# Surrogate-model predictions for real and hypothetical materials (not calculations)

compound & symmetry & case & theory & remark & result \\
\hline
orthorhombic Ca$_2$Sn(100)/hexagonal Nd$_2$O$_3$(0001) heterointerface & - & - & ML-r²SCAN+rVV10 with HSE06 band edges & 4f levels left out & valence-band offset (Ca$_2$Sn minus Nd$_2$O$_3$) 4.21 eV \\
NaAg$_2$Sn$_4$ & #136 & - & ML-HSE06 & - & estimated bandgap 0.00 eV \\
Ba$_2$Sr$_3$Cr$_5$Se$_{15}$ & #189 & - & ML-r²SCAN+rVV10 & - & estimated bandgap 0.00 eV \\
NiTa on amorphous ZrO2 with 7 O/nm² between them & - & - & ML-r²SCAN & a learned potential made the glass & work per unit area to separate the interface without relaxation 3.00 J/m2 \\
KLaCdCl6 & P-31c & - & ML-r²SCAN+rVV10 & - & bulk modulus 19.1 GPa \\
tetragonal Cu$_2$ZnGeSe$_4$(001) covered by rhombohedral KPrS$_2$(10$\bar{1}$4) & - & - & ML-r²SCAN+rVV10 & this method failed a lab check & work of separation 0.71 J/m2 \\
La$_3$Bi$_2$Ga$_3$O$_{12}$ & #230 & S at the Bi position (SBi) & ML-HSE06 & further charges may be stable & (-1/0) acceptor level above the valence band 2.11 eV \\
Ru(0001) on BeO(10−10) (wurtzite structure) & - & - & ML-r²SCAN+rVV10 & this method failed a lab check & work of separation 0.91 J/m2 \\
RbDyO2 & R-3m & C on O's site, in the growth that favours it most & ML-r²SCAN with HSE06 band edges & further charges may be stable & defect formation enthalpy with the Fermi energy at midgap 4.94 eV \\
Sr$_2$PdIn$_3$ & #8 & (021) facet & ML-r²SCAN & - & hydrogen adsorption energy calculated with the r²SCAN functional -0.32 eV \\
Mg$_2$In$_3$Bi$_2$ & #47 & - & ML-HSE06 & - & estimated bandgap 0.00 eV \\
InBO$_3$ & #176 & Cr at the In position (CrIn) & ML-HSE06 & further charges may be stable & (0/+1) donor level above the valence band 1.05 eV \\